Estimates, from a fitted model

# ML-estimated band gap [eV]
MgAl1.92Fe0.08O4 | 4.77
Ce3OsO7 | 1.26
Na2CeLuO4 | 3.24
Amm2 SnH5CI2.34Br0.66N2 | 1.68
Dy0.5Ho0.5ClO | 5.62
Tm2Te2Se2O13 | 3.78
MnZnCr4S8 | 1.56
ZnO2(SeF)2 | 3.31
PrMgFeO4 | 2.20
Rb0.95Cs0.05Cl | 8.29
LiIn0.14Rh1.86O4 | 1.06
R3m CuAsO2 | 2.51
NaSrP | 1.70
CsSeS | 2.12
P-3m1 Zr0.8Sn0.2S2 | 1.68
CsSrAsS4 | 2.87
Bi2Te2.7S0.3 | 0.22
BeGeP2 | 1.83
ZnNa2GeS4 | 3.22
Sn2Sb0.5In0.5Se2I3 | 1.44
La0.12Pr1.88Ti2S2O5 | 1.93
SmH3Se2O9 | 4.87
Br0.98Cl0.02F5 | 4.23
Ag2Ce(AsO4)2 | 2.32
KGaSiO4 | 6.35
LiSnP | 0.90
Li2Al2SnS6 | 3.22
Cs2Ge1.3Si0.7S5 | 3.22
Rb2Gd2As2Se9 | 1.61
ZnSc2S3.7Se0.3 | 2.02
P212121 Bi6H17BrF2 | 2.19
Rb5Fe2Cl11 | 2.15